Neural-network predictions for materials that may not exist.

Calculations on crystalline Pd3Ir in contact with a-ZrO2 with ML-r²SCAN (remark: a learned potential made the glass) yield a work per unit area to separate the interface without relaxation of 1.3 J m⁻².